Compound, Symmetry, Theory, Longitudinal sound speed [km/s]
monoclinic Sr3Ca3Si4Ge8, Cm, ML-r2SCAN meta-GGA, 4.72